Values estimated by a neural network (not simulated directly).

## Zn2ZrTe5Se in P312
ML-r2SCAN results
isotopically pure average lattice thermal conductivity at 300 K (r2SCAN, BTE): 1.7 W m-1 K-1

## Cd7CaSe8 in P-6m2
ML-r2SCAN results
isotopically pure average lattice thermal conductivity at 300 K (r2SCAN, BTE): 3.2 W m-1 K-1

## Na2Si2O3Se2 in P-43m, temperature: 300
ML-r2SCAN results
isotopically pure average lattice thermal conductivity at 300 K (r2SCAN, BTE): 1.0 W m-1 K-1

## ordered Ba0.125Sr0.875Mg2MoN4 in Pmn2_1, calculated at 300 K
ML-r2SCAN results
monoisotopic lattice thermal conductivity: 4 W m-1 K-1